a-Si-Al-Y-O-N (cation ratio Si:Al:Y = 78:11:11, N/(N+O) = 0.5)
functional: ML-r²SCAN
remark: a learned potential made the glass
static dielectric constant: 8

a-Si–Te–S (16 at.% Si, 9 at.% Te and 75 at.% S)
functional: ML-r2SCAN+D3
remark: a learned potential made the glass
estimated electronic band gap ignoring tail states: 2.0 eV

β-Ga₂O₃(100) with a Dy overlayer
functional: ML-r²SCAN
γ_int: -6.9 J/m^2

Ca on ZnO(000-1)
functional: ML-r²SCAN
γ_int: -6.7 J/m^2

TaPd9Mn2 [P4/mmm], neutral Pd vacancy, Pd-rich
functional: ML-r²SCAN
formation energy E_f: 1.6 eV

Co₂MnGe(111)/Au(111), coincidence cell 2
functional: ML-r2SCAN+rVV10
remark: this method failed a lab check
interface separation energy: 3.3 J/m^2

a-InSnHfOx (In:Sn:Hf = 78:15:7)
functional: ML-r2SCAN with HSE06's shift
remark: a learned potential made the glass; this method failed a lab check
estimated optical band gap (Tauc): 2.2 eV

SrLi₂Se₂ [Pnma]
functional: ML-r²SCAN
m_e*: 0.5 m_0

CeMn2NbO6 [P-31m]
functional: ML-HSE06
estimated band gap: 2.3 eV

Y₂OS₂ [P2₁/c], Cl at the S position (Cl_{S})
functional: ML-HSE06
remark: further charges may be stable
(+/0) thermodynamic transition level above the valence band edge: 3.5 eV

P42/mnm TaO2(100) on Pna21 ZnSiN2(010)
functional: ML-r2SCAN+rVV10
remark: this method failed a lab check
interface separation energy: 2.2 J/m^2

Rb₈In₂NiTe₂Se₆ [P3̄m1]
functional: ML-r2SCAN+rVV10
estimated band gap: 1.1 eV

SrCN₂(112̄0)/Si(111) heterostructure, coincidence cell 3
functional: ML-r2SCAN+rVV10 with HSE06 band edges
valence band offset (SrCN₂ relative to Si): -2.4 eV

Ba₂Ag₂Zn₁₅ [R3̄m]
functional: ML-r²SCAN
estimated band gap: 0.0 eV

Ge(111) with an Ag₃Sn overlayer
functional: ML-r2SCAN with HSE06 band edges
remark: this method failed a lab check
Φ_Bn: 0.7 eV

silver thiophosphate (Ag₃PS₄) [Pmn2₁]
functional: ML-r²SCAN
high-frequency dielectric constant ε_∞: 6.4

ZnSiO₃(010) covered by Nb₃Te(100)
functional: ML-r2SCAN+rVV10 with HSE06 band edges
remark: this method failed a lab check
Φ_Bn: 1.2 eV

Li₂Sm₉Ni₃Pd₄ [P4/mmm]
functional: ML-r²SCAN
modulus of elasticity in shear: 24 GPa

Hf₂MgZn₃Ni [I4/mcm]
functional: ML-r²SCAN
modulus of elasticity in shear: 57 GPa

LaSc2Ga3 [P4/mmm]
functional: ML-r²SCAN
intrinsic resistivity at 300 K: 41 μΩ-cm

fcc copper, dilute limit of Ge doping
functional: ML-r²SCAN
heat of solution ΔH_sol from the pure element: 0.1 eV

Cs₂La₃Al₃As₆O₂₅ [Fmmm]
functional: ML-HSE06
high-frequency dielectric constant ε_∞: 3.0

strontium yttrium tantalate (Sr₂YTaO₆) [C2/m]
functional: ML-r²SCAN
high-frequency dielectric constant ε_∞: 4.1

a-BCH (atomic ratio B:C:H = 33:61:6, 2.474 g/cm3)
functional: ML-r2SCAN+rVV10
remark: a learned potential made the glass
modulus of elasticity in tension: 325 GPa